Surrogate-model predictions

With ML-predicted r2SCAN+rVV10, we obtain for Pnma PtSi(011) on I4/mmm ZrH2(101) an interface separation energy of 2.4 J m⁻².

Calculations on the hexagonal Zr5Al3C(0001)/hexagonal PbI2(0001) interface with ML-predicted r2SCAN+rVV10 (remark: this method failed a lab check: work of separation) yield an interface separation energy of 1.4 J m⁻².

Calculations on the tetragonal AlInAs2(001) [zincblende (100)]/cubic Mg2Sn(111) interface with ML-predicted r2SCAN+rVV10 yield an interface separation energy of 1 J m⁻².

Calculations on the cubic NdB6(111)/hexagonal Re(0001) interface with ML-predicted r2SCAN+rVV10 yield an interface separation energy of 3.3 J m⁻².

With ML-predicted r2SCAN+rVV10, we obtain for the rhombohedral CdCN2(01-12)/rhombohedral NaInS2(10-14) interface an interface separation energy of 0.5 J m⁻².

Calculations on the orthorhombic FeAl6(001)/α-V3S(101) interface with ML-predicted r2SCAN+rVV10 yield an interface separation energy of 3.1 J m⁻².

With ML-predicted r2SCAN+rVV10, we obtain for Pm-3m MgPd(100) on Cmcm Zr3AlN(010) an interface separation energy of 4.2 J m⁻².

Calculations on the tetragonal LaOCl(001)/rock-salt LiF(100) interface with ML-predicted r2SCAN+rVV10 yield an interface separation energy of 0.2 J m⁻².

With ML-predicted r2SCAN+rVV10, we obtain for the monoclinic CuAl(11-2)/CsCl-type YbIn(110) interface an interface separation energy of 2.1 J m⁻².

Calculations on the rhombohedral KSmS2(10-14)/cubic BaZrO3(100) interface with ML-predicted r2SCAN+rVV10 yield an interface separation energy of 1.3 J m⁻².

With ML-predicted r2SCAN+rVV10, we obtain for Fm-3m LaSe(100) on P63cm GdInO3(10-10) (remark: this method failed a lab check: work of separation) an interface separation energy of 2 J m⁻².

Calculations on the orthorhombic BiTi8O7(010)/cubic SrPd2(100) interface with ML-predicted r2SCAN+rVV10 yield an interface separation energy of 1.9 J m⁻².

Calculations on the hexagonal Re(0001)/tetragonal Nb4N5(100) interface with ML-predicted r2SCAN+rVV10 yield an interface separation energy of 3 J m⁻².

Calculations on the cubic MgSe2(100)/cubic C(100) interface with ML-predicted r2SCAN+rVV10 yield an interface separation energy of 2 J m⁻².

Calculations on the cubic ScAl3(100)/pyrite-type PdSb2(100) interface with ML-predicted r2SCAN+rVV10 yield an interface separation energy of 1.7 J m⁻².

Calculations on the hexagonal Cd(0001)/MAX-phase Zr2InN(0001) interface with ML-predicted r2SCAN+rVV10 yield an interface separation energy of 2.4 J m⁻².